# Properties predicted by machine learning for real and hypothetical materials (not calculations)

ML-HSE06 with spin-orbit coupling where it matters, averaged at 300 K, over all directions run on Cu2MgSiS4 [Pmn21] finished: average effective mass of holes with the HSE06 hybrid functional = 1.21 mₑ
ML-r2SCAN run on La2Ti2O7 [C2/m], (001) surface, from the bulk band edges finished: ionization potential (IP) = 6.59 eV